Output of a DFT surrogate for materials that may not exist:

With ML-r2SCAN+rVV10, we obtain for Ca₃In₂S₄ (R3̄) a stiffness coefficient c12 of 27 GPa. With ML-r²SCAN, we obtain for YNi2Si (Cmcm) a stiffness coefficient c12 of 93 GPa. With ML-r²SCAN, we obtain for Pt₅CdP (P4/mmm) a stiffness coefficient c12 of 215 GPa. With ML-r²SCAN, we obtain for La₈Y₂Mg (Cm) a stiffness coefficient c12 of 17 GPa. Calculations on Nb4TaNi4P4 (Ima2) with ML-r²SCAN yield a stiffness coefficient c12 of 162 GPa. With ML-r²SCAN, we obtain for Ca₆Ag₅In (Cmmm) a stiffness coefficient c12 of 22 GPa. Calculations on ZnBe4S5 (Cmc21) with ML-r²SCAN yield a stiffness coefficient c12 of 49 GPa. With ML-r²SCAN, we obtain for Zr₆Pd₅Ge (Immm) a stiffness coefficient c12 of 130 GPa. With ML-r²SCAN, we obtain for Zn₂As₂Ru₂S₇O₃ (Pc) a stiffness coefficient c12 of 30 GPa. Calculations on Sc₆Ru₅Al (Immm) with ML-r²SCAN yield a stiffness coefficient c12 of 95 GPa. Calculations on DyAsO (Pnma) with ML-r²SCAN yield a stiffness coefficient c12 of 54 GPa. Calculations on YZrIr₅Pt₂Rh (P2₁/m) with ML-r²SCAN yield a stiffness coefficient c12 of 182 GPa. With ML-r²SCAN, we obtain for YRu4Au2 (P42/mnm) a stiffness coefficient c12 of 165 GPa. Calculations on SrRhO₂ (Cmcm) with ML-r²SCAN yield a stiffness coefficient c12 of 52 GPa. Calculations on Ag₃SbS₃ (P2₁2₁2₁) with ML-r²SCAN yield a stiffness coefficient c12 of 25 GPa. Calculations on Ca₂LaGaO (Pmm2) with ML-r²SCAN yield a stiffness coefficient c12 of 31 GPa. Calculations on MgPdPtAg (Pmmm) with ML-r²SCAN yield a stiffness coefficient c12 of 124 GPa. With ML-r2SCAN+rVV10, we obtain for BeBr₂ (Ibam) a stiffness coefficient c12 of 5 GPa. Calculations on Cu₈TeS₅ (F4̄3m) with ML-r²SCAN yield a stiffness coefficient c12 of 74 GPa. Calculations on Ca₂Nb₃WO₁₂ (R3̄m) with ML-r2SCAN+U yield a stiffness coefficient c12 of 79 GPa. With ML-r²SCAN, we obtain for Y4Zr3CoP6 (I-42m) a stiffness coefficient c12 of 70 GPa. With ML-r²SCAN, we obtain for Hf2Fe2Cs2C (C2/m) a stiffness coefficient c12 of 16 GPa. Calculations on CH₆GaN₁₀ (P2₁/c) with ML-r2SCAN+rVV10 yield a stiffness coefficient c12 of 17 GPa. With ML-r²SCAN, we obtain for Mg₃AgAu₂ (P3̄m1) a stiffness coefficient c12 of 64 GPa.